Estimated by a model fitted to DFT

Calculations on R-3m Cs2O(0001) on P-3m1 CaMg2Bi2(0001) with ML-predicted r2SCAN+rVV10 yield a work of interfacial separation of 0.2 J/m^2.
With ML-predicted r2SCAN+rVV10, we obtain for Fm-3m TbTe(100) on Fm-3m PbS(100) (remark: this method failed a lab check: work of separation) a work of interfacial separation of 1 J/m^2.